Estimated by a model fitted to DFT

According to estimated r²SCAN+rVV10, a MgTe2O5(001)/tetragonal HfO2(100) junction has a work of separation of 0.8 J/m².
At the estimated r²SCAN+rVV10 level, an AuSn(0001)/Cs2TeCl6(111) junction (remark: this method failed a lab check: work of separation) shows a work of separation of 0.3 J/m².
According to estimated r²SCAN+rVV10, an InTe(111)/Tc(10-10) junction has a work of separation of 2.2 J/m².
At the estimated r²SCAN+rVV10 level, a Fe(110)/CaIn2P2(10-10) junction (remark: this method failed a lab check: work of separation) shows a work of separation of 1.9 J/m².
At the estimated r²SCAN+rVV10 level, a Ni3S2(10-11)/BaTe2(101) junction (remark: this method failed a lab check: work of separation) shows a work of separation of 0.8 J/m².
At the estimated r²SCAN+rVV10 level, a Cr5B3(112)/CuAl2(101) junction shows a work of separation of 3.9 J/m².
According to estimated r²SCAN+rVV10, a ThTe(110)/PdCu3(110) junction has a work of separation of 3 J/m².
At the estimated r²SCAN+rVV10 level, Pd(001) on NiSi(111) (MnP structure) (remark: this method has passed no lab check, and failed one on pairs that react) shows a work of separation of 4.1 J/m².
According to estimated r²SCAN+rVV10, P6/mmm NbB2(10-11) on F-43m GaP(110) (remark: this method failed a lab check: work of separation) has a work of separation of 1.4 J/m².
According to estimated r²SCAN+rVV10, a Ca2SnO4(010)/Ba3As2O8(0001) junction has a work of separation of 0.9 J/m².
At the estimated r²SCAN+rVV10 level, Cmcm Pd3Te2(021) on Pm-3m LuPd(100) shows a work of separation of 3.7 J/m².
According to estimated r²SCAN+rVV10, a LaZn(100)/VB(010) junction has a work of separation of 3.6 J/m².